CuAu(101) [P4/mmm]/NaInS₂(101̄4) [R3̄m] interface | ML-r2SCAN+rVV10 (remark: this method failed a lab check) | work of separation per unit area 0.9 J/m2
NdS(100) [Fm3̄m]/AlSb(110) [F4̄3m] interface | ML-r2SCAN+rVV10 (remark: this method failed a lab check) | work of separation per unit area 0.9 J/m2
Fm-3m MgSe(100) on Amm2 La4O4Se3(110) | ML-r2SCAN+rVV10 (remark: this method failed a lab check) | work of separation per unit area 0.8 J/m2
Ta₃Al₂C(110) [P4₁32]/TmN(100) [Fm3̄m] interface | ML-r2SCAN+rVV10 (remark: this method failed a lab check) | work of separation per unit area 2.3 J/m2